# Estimates from a network trained on simulations for possibly hypothetical materials (not calculations)

Compound; Space group; System; Theory; Remark; Result
interface between MoOs and amorphous ZrO₂; -; -; ML-r2SCAN; a learned potential made the glass; work per unit area to separate the interface without relaxation 2.97 J m-2
ZrTi₁₅Ag₆Au₃; P3m1, trigonal; -; ML-r2SCAN; -; E_form -0.11 eV per atom
Al2Ag2Sn4SbAs; I4/mmm; -; ML-r2SCAN+rVV10; -; estimated band gap 0.00 eV
K₃Sb₂Cl₉; Pnma, orthorhombic; -; ML-r2SCAN+rVV10; without LO-TO splitting; maximum zone-center phonon frequency (no LO-TO splitting) 305 cm-1
CoZrN2; P3m1; (11-20) surface; ML-r2SCAN; -; surface energy 1.67 J m-2
Na₂Mg₃Mn₃Cu₁₈Hg₄; P321, trigonal; -; ML-r2SCAN; -; rigidity modulus 30.2 GPa
Na₂CaO₂; Pnma, orthorhombic; -; ML-r2SCAN; -; electronic contribution to the dielectric constant from r2SCAN 3.00
SrCa₂O₃; P3̄m1, trigonal; Ni(Ca); ML-HSE06; further charges may be stable; charge-state transition level (0/-) referenced to the VBM 3.76 eV
amorphous Sc₀.₆Zr₀.₄O₁.₄₆N₀.₁₆–Ge interface; -; -; ML-r2SCAN with hybrid band edges; "a learned potential made the glass; this method failed a lab check"; conduction-band offset (Sc₀.₆Zr₀.₄O₁.₄₆N₀.₁₆ minus Ge) 2.17 eV
CeYH₂Cl₄; P6̄m2, hexagonal; -; ML-HSE06; -; clamped-ion dielectric permittivity ε(∞) 3.37
amorphous Si75Pr25 oxynitride with 7% N; -; -; ML-r2SCAN; a learned potential made the glass; form. energy -2.93 eV per atom
Ba₂CuFeO₃S; P4/nmm, tetragonal; neutral V(O), oxygen chemical potential at its upper limit; ML-r2SCAN; -; formation energy E_f 4.42 eV
Sr₅Ca₁₀Si₆N₁₈; P1, triclinic; (110) facet, from the bulk band edges; ML-HSE06; -; ionization potential (IP) 2.95 eV
C₂H₂N₄O₁₂; P2₁/c, monoclinic; -; ML-HSE06; -; estimated band gap 5.29 eV
ordered AgCd₀.₅Zn₁.₅GaS₄; P1, triclinic; Li(Zn), at the defect's most favorable μ limit; ML-r2SCAN with HSE06 band edges; further charges may be stable; midgap formation energy 0.00 eV
Si₅PoS₄; Cm, monoclinic; (010) facet; an ML model of the study of adsorption in HSE06 (starting from r2SCAN+rVV10's structures); -; energy of adsorption of CO from the Heyd–Scuseria–Ernzerhof (HSE06) functional -0.57 eV
NaSn; C2/c, monoclinic; V(Sn); ML-r2SCAN with HSE06 band edges; further charges may be stable; charge-state transition level (+/0) referenced to the VBM 0.28 eV
ordered In₀.₅Ga₀.₅FePtO₅; P1̄, triclinic; -; ML-r2SCAN+U; without LO-TO splitting; maximum zone-center phonon frequency (no LO-TO splitting) 717 cm-1
Cu₁₆Zn₇SnSi₈Te₁₆S₁₆; P2, monoclinic; -; ML-HSEsol; -; estimated band gap 1.36 eV
KCd₂AlTe₄; I4̄2m, tetragonal; -; ML-HSEsol; -; estimated band gap 1.93 eV
CaPdZn; P6̄2m, hexagonal; -; ML-r2SCAN; -; B_0 69 GPa
NaScO₂ (0001) grown on LaTaO₄ (001); -; -; ML-r2SCAN+rVV10 with HSE06 band edges; -; valence-band offset (NaScO₂ minus LaTaO₄) 1.19 eV
Li₂MnBr₆; R3̄, rhombohedral; (112̄3) facet; ML-r2SCAN+rVV10; -; surface energy 0.22 J m-2
C₁₂H₁₀Cu₃Br₃N₆; P1̄, triclinic; -; ML-r2SCAN+rVV10; -; valence-band hole effective mass 8.6 mₑ